These calculated values have been blurred a little, so none is exact

Q: What does approximate HSE06 give for yttrium substituting for hafnium in ferroelectric orthorhombic hafnium oxide (remark: the host may rearrange around Y_Hf(+1))?
A: The donor level (0/+) above E_v is 0.18 eV.